A fitted model's guesses for real and hypothetical materials:

- Cu6Ni6B2IrRh3 in #189: ML-r2SCAN predicted energy band gap 0.00 eV
- Sr3P2O8 in #166, strontium vacancy (V_{Sr}) diffusion, ion charge: 2, path: the easiest: ML-r2SCAN on a learned potential's paths diffusion barrier 1.86 eV
- K4Ca3ThCl14 in #129: ML-HSE06 predicted energy band gap 5.97 eV
- In0.125Ga0.875As0.3125P0.6875/GaPSb (12.5% Sb) heterostructure, (001) orientation, at the in-plane lattice constant of AlP: ML-HSE06+SOC (remark: this method failed a lab check) electron barrier from In0.125Ga0.875As0.3125P0.6875 into GaP0.875Sb0.125 -0.06 eV
- crystalline OsAlN2 on amorphous Al2O3: ML-r2SCAN (remark: a learned potential made the glass; this method failed a lab check) effective gate work function φm,eff 4.32 eV
- Tl2AcMnO6 in #1: ML-GW (G0W0 from r2SCAN) predicted energy band gap 1.17 eV
- Tm18Zn15Ga2Ag in #147: ML-r2SCAN formation enthalpy -0.41 eV atom⁻¹
- V2Ni18Pt3Rh2O32 in #104: ML-r2SCAN static k value 12.7
- La5C3NF4 in #227: ML-HSE06 predicted energy band gap 0.08 eV
- amorphous Co79K21 oxide: ML-r2SCAN+rVV10 (remark: a learned potential made the glass) density (d) 4.69 g/cm³
- Sc2Al3InFe3Rh2 in #123: ML-r2SCAN formation enthalpy -0.49 eV atom⁻¹
- Au5Sn4Sb in #166: ML-r2SCAN formation enthalpy -0.06 eV atom⁻¹
- V3Pd/GaAs(100) metal-semiconductor junction: ML-r2SCAN with HSE06 band edges (remark: this method failed a lab check) electron Schottky barrier 0.69 eV
- P4_132 Ta3Al2C(100) deposited on Fm-3m CoSi2(110): ML-r2SCAN+rVV10 (remark: this method failed a lab check) work of separation W_sep 3.72 J m⁻²
- Ba4Al(CN2)N3 in P21/c: ML-r2SCAN electron effective mass 1.25 m0
- (10-13) Ca3(BO3)As surface in #194, from the bulk band edges: ML-r2SCAN ionization energy 3.67 eV
- (2 0 -1) CaGe4O9 surface in #5: ML-r2SCAN ionization energy 7.09 eV
- KTeCl5 in #9: ML-r2SCAN+rVV10 (remark: without LO-TO splitting) ω_max(Γ) 328 cm^-1
- TlSnGaF6 in #4: ML-r2SCAN electron effective mass 1.10 m0
- TbBi2Si2 in #129: ML-r2SCAN bulk modulus B0 56 GPa
- Fm-3m CaF2(111) on C2/c LaNbO4(110), fit 2: ML-r2SCAN+rVV10 with HSE06 band edges hole barrier from CaF2 into LaNbO4 -3.18 eV
- amorphous Sb0.53Ge0.41As0.06: ML-r2SCAN (remark: a learned potential made the glass) εs 31.4
- K2Mg2(SO4)3 in P213, (100) surface: ML-r2SCAN ionization energy 6.55 eV
- amorphous La0.68P0.19Zn0.13O1.62: ML-r2SCAN (remark: a learned potential made the glass) εs 20.1